Machine-learning estimates, not calculations

Compound  Space group  System  Functional  Result
zinc-blende SiGe  F-43m  complex of carbon at a silicon site and a tin atom occupying a silicon site, an ordered alloy  estimated HSE06  binding energy for E_F pinned at the conduction band's bottom 0.15 eV
monoclinic ZrO2  P21/c  interstitial O next to interstitial vanadium (V, which isn't a vacancy)  ML-estimated HSE06  pairing energy (energy cost of separating the pair) for (O$_{\mathrm{i}}$-vanadium$_{\mathrm{i}}$)$^{3+}$ from O$_{\mathrm{i}}^{0}$ + vanadium$_{\mathrm{i}}^{3+}$ 0.31 eV
tungstenite (WS2)  P63/mmc  La-on-W substitution immediately neighbouring Ti substituting for W  surrogate HSE06  charge-neutral pair binding energy 1.01 eV
wurtzite GaN  P63mc  Sr_Ga-C_i pair  ML-HSE06  binding energy for all-neutral constituents 2.29 eV
wurtzite AlN  P63mc  substitutional As on the N site immediately neighbouring the Ge-on-Al substitution  ML-estimated HSE06  binding energy associated with As_N(+1) + Ge_Al(+1) → As_N–Ge_Al(+2) -0.27 eV
α-quartz SiO2  -  interstitial K atom immediately neighbouring Ag substituting for Si  ML-estimated HSE06  charge-conserving binding energy for Ag_Si(-3) + K_i(+1) → Ag_Si–K_i(-2) 3.17 eV
rutile GeO2  -  Hf_Ge-S_O pair  surrogate HSE06  binding energy of the complex formed via Hf_Ge(0) + S_O(+2) → Hf_Ge–S_O(+2) 0.15 eV
cubic BAs  -  C_As substitutional defect with Ba at a site normally held by B as its nearest neighbour  ML-estimated HSE06  energy lowering upon pairing, Ba_B(+1) + C_As(-1) + h⁺ → Ba_B–C_As(+1) 1.82 eV
α-Al2O3  R-3c  In on the Al sublattice in the first coordination shell of a single N atom replacing O  surrogate HSE06  binding energy (positive if they attract) (In_Al(0) + N_O(-1) → In_Al–N_O(-1)) 0.14 eV
cassiterite (SnO2)  -  substitutional Lu on the Sn site immediately neighbouring a vacancy on the Sn sublattice  ML-estimated HSE06  charge-conserving binding energy for Lu_Sn(-1) + v_Sn(0) → Lu_Sn–v_Sn(-1) 1.21 eV
o-HfO2  Pca21  P_Hf-Ti_Hf complex  ML-HSE06  binding energy of the -4 complex 0.02 eV
hafnon, HfSiO4  -  Ge substituting for Si and F occupying one O site side by side  ML-HSE06  binding energy (positive if they attract) (between neutral defects) 1.28 eV